Properties predicted by machine learning for possibly hypothetical materials (not calculations).

| Formula | Space group | System | Theory | Result |
|---|---|---|---|---|
| Au₂SiSe₃ | #44 | (152) surface | ML-DFT (r2SCAN) | NH₃ adsorption energy (r2SCAN) -1.27 eV |
| LaZnInCu₅Si | #146 | (0001) surface | ML-RPBE | hydrogen adsorption energy calculated with the RPBE functional -0.30 eV |
| CuGeAsTe | #14 | (211) surface | ML-RPBE | CO adsorption energy (RPBE) -0.41 eV |
| Ge3Sn2P | C2/m | (20-1) surface | ML-RPBE | hydrogen adsorption energy calculated with the RPBE functional 0.21 eV |
| LiCoGe | #129 | (001) surface | ML-DFT (r2SCAN) | NH₃ adsorption energy (r2SCAN) -0.50 eV |
| SrMn₂Al₃ | #191 | (112̄1) surface | ML-RPBE | nitrogen adsorption energy calculated with the RPBE functional -0.99 eV |
| Rh3Nb4Ga | R3m | (0001) surface | ML-DFT (r2SCAN) | E_ads(H) from r2SCAN -0.67 eV |
| DyAgZn | Pnma | (210) surface | ML-RPBE | hydrogen adsorption energy calculated with the RPBE functional -0.41 eV |
| Hf₃Mo₉O₄ | #155 | (112̄6) surface | ML-RPBE | oxygen adsorption energy calculated with the RPBE functional -2.12 eV |
| GaSn | P63/mmc | (10-10) surface | ML-RPBE | OH adsorption energy (RPBE) -0.05 eV |
| HoNb₂Ga₄ | #139 | (110) surface | ML-RPBE | CH₃ adsorption energy (RPBE) 0.49 eV |
| NiInGe | #166 | (0001) surface | ML-RPBE | CH₃ adsorption energy (RPBE) 0.93 eV |
| Mg₁₇Al₁₁Pb | #8 | (110) surface | ML-RPBE | OH adsorption energy (RPBE) -1.45 eV |
| Ni₃IrSi₈ | #221 | (110) surface | ML-RPBE | OH adsorption energy (RPBE) -0.56 eV |
| Mn₂O₂₁B₆ | #225 | (111) surface | ML-DFT (r2SCAN) | E_ads(O) from r2SCAN 2.71 eV |
| ZnPtGe | Pnma | (101) surface | an ML model of the study of adsorption in HSE06+D4 (starting from r²SCAN+rVV10's structures) | ΔE_ads of S (HSE06-D4) -0.79 eV |
| Mg2ZrRh4Sn | P4/mmm | (102) surface | an ML model of the study of adsorption in HSE06 (starting from r²SCAN+rVV10's structures) | hybrid-DFT (HSE06) adsorption energy for *H -0.93 eV |
| La4SbTe3 | I4/mmm | (001) surface | an ML model of the study of adsorption in HSE06+D4 (starting from r²SCAN's structures) | ΔE_ads(CO) at the HSE06-D4 level -0.78 eV |
| Au11Bi8 | Pnma | (100) surface | an ML model of the study of adsorption in HSE06 (starting from r²SCAN's structures) | hybrid-DFT (HSE06) adsorption energy for *O 1.53 eV |
| Hf₇Ti₁₆N₂₄ | #115 | (113) surface | an ML model of the study of adsorption in HSE06+D4 (starting from r²SCAN's structures) | ΔE_ads of Cl (HSE06-D4) -2.32 eV |
| Se₂FeGa | #225 | (110) surface | ML-DFT (r2SCAN) | E_ads(N) from r2SCAN 1.34 eV |
| NiPdSb | #129 | (001) surface | ML-RPBE | nitrogen adsorption energy calculated with the RPBE functional 1.98 eV |
| V₅Mo₂Ir | #139 | (001) surface | ML-RPBE | CO adsorption energy (RPBE) -2.32 eV |
| NiFe₂O₄ | #227 | (100) surface | ML-RPBE | nitrogen adsorption energy calculated with the RPBE functional 1.74 eV |